Machine-learning estimates, not calculations

surrogate r2SCAN+rVV10 run on Cmc21 Ge2ON2(110) on Pnma BaCO3(101) finished: ideal work of separation (W_sep) = 1.21 J m-2
surrogate r2SCAN+rVV10 run on P-Ti3AlC(100) covered by cubic HfRu(110) finished: ideal work of separation (W_sep) = 3.71 J m-2
surrogate r2SCAN+rVV10 run on orthorhombic AlGaN2(010) [wurtzite (10-10)] covered by hexagonal close-packed osmium(10-10) (remark: this method failed a lab check: work of separation) finished: ideal work of separation (W_sep) = 2.86 J m-2
surrogate r2SCAN+rVV10 run on CsCl-type TiRe(100) covered by hexagonal LaZn5(11-21) finished: ideal work of separation (W_sep) = 3.81 J m-2
surrogate r2SCAN+rVV10 run on tetragonal pentamolybdenum trisilicide (110) covered by monoclinic molybdenum ditelluride (001) finished: ideal work of separation (W_sep) = 1.51 J m-2
surrogate r2SCAN+rVV10 run on P-6m2 GaSe(0001) on P63mc ZnS(0001)A finished: ideal work of separation (W_sep) = 0.12 J m-2
surrogate r2SCAN+rVV10 run on tantalum nitride (11-20) [P-62m] covered by cubic Sc3InN(100) finished: ideal work of separation (W_sep) = 3.34 J m-2
surrogate r2SCAN+rVV10 run on tetragonal copper dialuminide (101) covered by tetragonal yttrium disilicide (001) finished: ideal work of separation (W_sep) = 2.34 J m-2
surrogate r2SCAN+rVV10 run on I41/amd YSi2(001) on C2/c Ba2ZnO3(001) (remark: this method failed a lab check: work of separation) finished: ideal work of separation (W_sep) = 1.3 J m-2
surrogate r2SCAN+rVV10 run on tetragonal barium peroxide (001) covered by hexagonal gallium nitride (10-10) finished: ideal work of separation (W_sep) = 0.76 J m-2
surrogate r2SCAN+rVV10 run on hexagonal aluminum nitride (11-20) covered by γ-Ni(100) (remark: this method failed a lab check: work of separation) finished: ideal work of separation (W_sep) = 2.33 J m-2
surrogate r2SCAN+rVV10 run on Cmcm HfSi2(010) on Fd-3m LaMg2(110) finished: ideal work of separation (W_sep) = 2.48 J m-2
surrogate r2SCAN+rVV10 run on cubic lead sulfide (110) covered by orthorhombic InGaN2(100) [wurtzite (11-20)] finished: ideal work of separation (W_sep) = 0.92 J m-2
surrogate r2SCAN+rVV10 run on P63/mcm Zr5Si3(0001) on Pnma ZrGe(001) finished: ideal work of separation (W_sep) = 3.11 J m-2
surrogate r2SCAN+rVV10 run on hexagonal chromium aluminum carbide (0001) covered by tetragonal Hf3Si2(110) finished: ideal work of separation (W_sep) = 5 J m-2
surrogate r2SCAN+rVV10 run on cubic strontium selenide (100) covered by cubic AuZn(110) (remark: this method failed a lab check: work of separation) finished: ideal work of separation (W_sep) = 0.8 J m-2
surrogate r2SCAN+rVV10 run on cubic aluminum phosphide (110) covered by tetragonal copper(I) sulfide (100) finished: ideal work of separation (W_sep) = 0.92 J m-2
surrogate r2SCAN+rVV10 run on Fm-3m Pd(100) on I4/mmm Ba2ZrO4(001) (remark: this method failed a lab check: work of separation) finished: ideal work of separation (W_sep) = 1.24 J m-2
surrogate r2SCAN+rVV10 run on cubic lanthanum monosulfide (100) covered by tetragonal TiGa3(112) finished: ideal work of separation (W_sep) = 1.39 J m-2
surrogate r2SCAN+rVV10 run on orthorhombic Bi2GeO5(100) covered by cubic YMg(110) (remark: this method failed a lab check: work of separation) finished: ideal work of separation (W_sep) = 3.88 J m-2
surrogate r2SCAN+rVV10 run on cubic rubidium hexachloroplumbate (111) covered by face-centered cubic platinum(111) (remark: this method failed a lab check: work of separation) finished: ideal work of separation (W_sep) = 1.12 J m-2
surrogate r2SCAN+rVV10 run on high-temperature barium metasilicate (001) covered by body-centered cubic tungsten(111) (remark: this method failed a lab check: work of separation) finished: ideal work of separation (W_sep) = 1.17 J m-2
surrogate r2SCAN+rVV10 run on orthorhombic red lead (110) covered by trigonal AgScSe2(0001) finished: ideal work of separation (W_sep) = 0.8 J m-2
surrogate r2SCAN+rVV10 run on monoclinic CuAl(11-2) covered by cubic FeNi3(110) finished: ideal work of separation (W_sep) = 4.07 J m-2
surrogate r2SCAN+rVV10 run on hexagonal NbAu2(10-10) covered by cubic neodymium monoselenide (100) finished: ideal work of separation (W_sep) = 2.39 J m-2
surrogate r2SCAN+rVV10 run on Fe(110) on YAlO3(100) (orthorhombic perovskite structure) (remark: this method failed a lab check: a work of adhesion's change between two substrates) finished: separation work = 1.75 J m-2
surrogate r2SCAN+rVV10 run on Zr-terminated strontium zirconate (101)–rhenium(0001) interface (remark: this method failed a lab check: a work of adhesion's change between two substrates) finished: separation work = 1.52 J m-2
surrogate r2SCAN+rVV10 run on hexagonal thallium indium disulfide (10-12) covered by rutile-type ruthenium dioxide (100) (remark: this method failed a lab check: work of separation) finished: ideal work of separation (W_sep) = 0.72 J m-2
surrogate r2SCAN+rVV10 run on high-temperature barium germanate (001) covered by tetragonal molybdenum disilicide (110) (remark: this method failed a lab check: work of separation) finished: ideal work of separation (W_sep) = 0.9 J m-2
surrogate r2SCAN+rVV10 run on tetragonal MnGa(001) covered by hexagonal titanium diboride (10-12) finished: ideal work of separation (W_sep) = 4.56 J m-2
surrogate r2SCAN+rVV10 run on cubic Laves phase MgCu2(111) covered by D019 trititanium aluminide (0001) finished: ideal work of separation (W_sep) = 3.95 J m-2
surrogate r2SCAN+rVV10 run on trigonal neodymium oxysulfide (0001) covered by hexagonal Zr3Al3C5(0001) (remark: this method failed a lab check: work of separation) finished: ideal work of separation (W_sep) = 1.57 J m-2